ML-r2SCAN, against HSE06's band edges gives the hydrogen interstitial (H_i) in Be2GaPN4 (space group #7) a depth of the defect's deepest level from the nearer band edge of 2.48 eV. ML-r2SCAN+rVV10, against HSE06's band edges predicts that interstitial H in InSe (space group P63/mmc) has a depth of the defect's deepest level from the nearer band edge of 0.413 eV. ML-r2SCAN, against HSE06's band edges predicts that the chlorine interstitial (Cl_i) in Hf3GeO8 (space group #215) has a depth of the defect's deepest level from the nearer band edge of 2.44 eV. ML-r2SCAN, against HSE06's band edges predicts that cadmium on the aluminum site (Cd_Al) in Al2GeSe (space group #33) has a depth of the defect's deepest level from the nearer band edge of 0.58 eV. ML-r2SCAN, against HSE06's band edges gives antimony on the sulfur site (Sb_S) in ZnBeS2 (space group #160) a depth of the defect's deepest level from the nearer band edge of 1.74 eV. ML-r2SCAN, against HSE06's band edges predicts that the fluorine interstitial (F_i) in Ag2MnGa2S5 (space group #8) has a depth of the defect's deepest level from the nearer band edge of 0.470 eV. ML-r2SCAN, against HSE06's band edges predicts that aluminum on the germanium site (Al_Ge) in GeNb2O6 (space group #15) has a depth of the defect's deepest level from the nearer band edge of 0.67 eV. ML-r2SCAN+rVV10, against HSE06's band edges gives Sc on Hf's site in PbHf2O5 (space group P21/c) a depth of the defect's deepest level from the nearer band edge of 0.67 eV.